1. AlSBr (space group P4/nmm), neutral aluminum vacancy defect (v_Al), Al-rich: ML-r2SCAN meta-GGA formation energy E_f 5.82 eV
2. MnV₁₁N₆H₂ (space group P1), neutral nitrogen vacancy defect (Va_N), N-rich: ML-r2SCAN meta-GGA formation energy E_f 2.22 eV